Surrogate-model predictions

According to ML-predicted HSE06, diffusing Mn interstitials, q = +3 in YOF (rhombohedral) has a migration barrier of 1.96 eV.

At the ML-predicted HSE06 level, a nearest-neighbor pair of an extra, interstitial Be atom and Ta at a Hf site in baddeleyite-type HfO2 (remark: shallow levels aren't counted) shows a thermodynamic charge transition level (0/-1) from the valence band of 5.15 eV.

According to estimated HSE06, a complex of interstitial H and an interstitial Be atom at nearest-neighbour separation in rutile GeO2 [P42/mnm] (remark: shallow levels aren't counted) has a E_C − ε(+3/+1) of 0.41 eV.

According to ML-predicted hybrid DFT (HSE06), a pair made of Na in an interstitial position and vanadium in an interstitial position in quartz (silica) [P3_221, No. 154] (remark: shallow levels aren't counted) has an ε(0/+) − E_v of 5.23 eV.

At the ML-HSE06 level, mobile interstitial Fe carrying total charge +3 in BeO [P63mc] (wurtzite) shows a migration barrier of 1.69 eV.

According to ML-estimated HSE06, Se on O's site next to Ta on Hf's site in HfZrO4 [Pc] (an ordered alloy) has a binding energy (attraction positive) for Se_O(+2) + Ta_Hf(+1) → Se_O–Ta_Hf(+3) of -0.05 eV.

According to estimated HSE06, H migration by the interstitial mechanism in ZnTe [F-43m] (zinc-blende, charge -1) has a rate-limiting migration barrier of 0.87 eV.

According to ML-estimated HSE06, a single Zr atom replacing W and substitutional I on the Se site side by side in 2H-WSe2 (remark: shallow levels aren't counted) has a ε(0/-1) above the valence band maximum of 0.15 eV.

According to ML-estimated HSE06, the Sr_Si-Co_i pair in diamond cubic Si [Fd-3m] has a binding energy of the complex formed via Sr_Si(-2) + Co_i(+1) → Sr_Si–Co_i(-1) of 1.25 eV.

According to surrogate HSE06, Cl on the N site next to an In_Al substitution in wurtzite AlN [P63mc] has a binding energy of the pair in charge state +2 of 0.02 eV.

According to surrogate HSE06, Ba on In's site next to Nb on In's site in InGaZnO4 [P2/m] (an ordered alloy) has a binding energy with pair and constituents neutral of 3.09 eV.

At the surrogate HSE06 level, the Al_Sr-P_O complex in tetragonal SrTiO3 [I4/mcm] shows a binding energy with the Fermi level at the host's own trapped hole's level of 1.15 eV.

According to ML-predicted r2SCAN, diffusing Ge interstitials [+2] in WS2 [P63/mmc] (bulk 2H) has a hopping barrier for long-range diffusion of 1.31 eV.

At the ML-predicted HSE06 level, the nearest-neighbour pair of Na at a site normally held by Si and Cl occupying one O site in sinoite (Si2N2O) (remark: shallow levels aren't counted) shows a transition level for +1/0 relative to the VBM of 0.71 eV.

At the ML-HSE06 level, substitutional titanium on the boron sublattice beside strontium at a boron site in h-BN [P63/mmc] (remark: shallow levels aren't counted) shows a transition level above valence band (+2/+1) of 0.68 eV.

At the ML-estimated HSE06 level, a Li_i interstitial beside interstitial H in diamond-cubic Ge [Fd-3m] shows a binding energy (positive if they attract) (H_i(-1) + Li_i(+1) → H_i–Li_i(0)) of 0.92 eV.

According to surrogate r2SCAN, H(Ti) diffusing via V(Ti) in TiC (rock-salt) has an energy barrier for diffusion (excluding formation) of 3.4 eV.

According to ML-predicted r2SCAN, interstitial W with charge +6 in Al2O3 (corundum) has a migration barrier of 5.02 eV.

According to ML-estimated HSE06, the first-neighbour pair formed by P on the C sublattice and In occupying one C site in 3C-SiC has a binding energy at E_F = mid-gap of 0.04 eV.

At the estimated r2SCAN level, the Sr_B–V_B complex in the +2 charge state in BAs (zinc-blende) shows a migration energy of 3.76 eV.

At the ML-estimated r2SCAN level, W migration by the interstitial mechanism in GaN [P63mc] (wurtzite, charge +1) shows a hopping barrier for long-range diffusion of 1.07 eV.

At the estimated r2SCAN level, W interstitial with charge +4 in AlAs [F-43m] (zinc-blende) shows a migration energy of 1.95 eV.

According to surrogate HSE06, As on Ga's site next to Fe on Ga's site in monoclinic Ga2O3 (remark: shallow levels aren't counted) has a location of ε(0/-1) above the valence band edge of 3.74 eV.

According to ML-predicted HSE06, Al substituting for In adjacent to the Se_O substitutional defect in bixbyite In2O3 (remark: shallow levels aren't counted) has a CBM-referenced depth of ε(+4/+2) of 1.72 eV.

According to ML-estimated HSE06, Se on P's site next to Sn on Ga's site in zinc-blende GaP [F-43m] has a binding energy (positive if they attract) (Se_P(+1) + Sn_Ga(+1) → Se_P–Sn_Ga(+2)) of -0.57 eV.

At the ML-estimated HSE06 level, substitutional Mg on the Hf site paired with Ta substituting for Si at nearest-neighbour distance in zircon-type HfSiO4 shows a Fermi-level-dependent binding energy at the valence band's top of 0.12 eV.

At the ML-predicted HSE06 level, a single Hf atom replacing Ga and the B_Ga substitutional defect on neighbouring sites in zinc-blende GaAs shows a binding energy with the Fermi level at the conduction band's bottom of 0.03 eV.

At the ML-estimated HSE06 level, the 1NN complex of Ni at a site normally held by Ge with Ga on the Si sublattice in zinc-blende SiGe (an ordered alloy) shows a binding energy at E_F = mid-gap of 0.25 eV.

At the surrogate HSE06 level, a complex of arsenic in place of one indium atom and fluorine replacing a phosphorus atom in cubic InP [F-43m] shows a fixed-charge binding energy (q = 0) of 1.53 eV.

At the surrogate r2SCAN level, Si_i, q = 0 in ZnS [F-43m] (zinc-blende) shows a migration enthalpy of 0.84 eV.

At the ML-predicted HSE06 level, La on Zr's site next to Li on Zr's site in monoclinic ZrO2 shows a pair binding energy for a Fermi level at mid-gap of -0.17 eV.

According to estimated HSE06, the As_O-H_i complex in wurtzite ZnO has a pair binding energy (As_O(+1) + H_i(+1) → As_O–H_i(+2)) of -0.2 eV.